Approximate values from a learned model (not simulated directly)

## Br1 Cl1 P2 (C2/c)
ML-r²SCAN results
r2SCAN band gap without spin-orbit coupling: 1.91 eV

## Al1 Fe1 Ir1 Ti1 (F-43m)
ML-r²SCAN results
r2SCAN band gap without spin-orbit coupling: 0.50 eV

## As3 Na2 (Fmmm)
ML-r²SCAN results
r2SCAN band gap without spin-orbit coupling: 0.33 eV

## Na2 S1 Se3 Si1 Zn1 (Pc)
ML-r²SCAN results
r2SCAN band gap without spin-orbit coupling: 3.04 eV

## As1 K1 O4 Sr1 (P21/c)
ML-r²SCAN results
r2SCAN band gap without spin-orbit coupling: 4.87 eV

## C12H16N2O3Se (P-1)
ML-r²SCAN results
r2SCAN band gap without spin-orbit coupling: 3.21 eV

## Ca1 O6 Sb2 (P-31m)
ML-r²SCAN results
r2SCAN band gap without spin-orbit coupling: 3.69 eV

## Al1 Ga3 Li4 S8 (R-3m)
ML-r²SCAN results
r2SCAN band gap without spin-orbit coupling: 1.92 eV

## C26H34Br2I6O4 (P21)
ML-r²SCAN results
r2SCAN band gap without spin-orbit coupling: 1.57 eV

## Al1 Ga1 Hg1 S2 Te2 (C2)
ML-r²SCAN results
r2SCAN band gap without spin-orbit coupling: 1.40 eV

## Sn2Ge3SiO12 (Imm2)
ML-r²SCAN results
r2SCAN band gap without spin-orbit coupling: 2.25 eV

## Na1 O4 P1 Pd1 (I4/mcm)
ML-r²SCAN results
r2SCAN band gap without spin-orbit coupling: 1.39 eV

## C4H5S3F3 (C2)
ML-r²SCAN results
r2SCAN band gap without spin-orbit coupling: 3.14 eV

## Na1 Nb1 Nd1 O6 Sc1 (C2/m)
ML-r²SCAN results
remark: 4f levels left out
r2SCAN band gap without spin-orbit coupling: 3.64 eV

## Cs3IrI6 (P21/c)
ML-r²SCAN results
r2SCAN band gap without spin-orbit coupling: 1.90 eV

## Cs1 O8 Sb1 V2 (Pnma)
ML-r²SCAN results
r2SCAN band gap without spin-orbit coupling: 3.41 eV

## K2Rb4Ba3Be6Cl8F16 (P-1)
ML-r²SCAN results
r2SCAN band gap without spin-orbit coupling: 6.60 eV

## Cs4 Hg1 P2 (C2)
ML-r²SCAN results
r2SCAN band gap without spin-orbit coupling: 1.08 eV

## SrSmSiPtF13 (Cm)
ML-r²SCAN results
remark: 4f levels left out
r2SCAN band gap without spin-orbit coupling: 3.19 eV

## Ca3 Cl8 Li2 (C2/m)
ML-r²SCAN results
r2SCAN band gap without spin-orbit coupling: 6.14 eV

## C20H32Cl9Cs3P4 (P1)
ML-r²SCAN results
r2SCAN band gap without spin-orbit coupling: 4.13 eV

## Ce1 Na2 Pb1 Se4 (P2/m)
ML-r²SCAN results
r2SCAN band gap without spin-orbit coupling: 0.39 eV

## Bi1 Cu1 Se3 Sn1 (Pnma)
ML-r²SCAN results
r2SCAN band gap without spin-orbit coupling: 0.72 eV

## Li8As2Se (Immm)
ML-r²SCAN results
r2SCAN band gap without spin-orbit coupling: 1.61 eV